{"compound": "V2Cr5SnB3", "space_group": "P-42m", "method": "ML-r²SCAN", "bulk elastic modulus [GPa]": 188}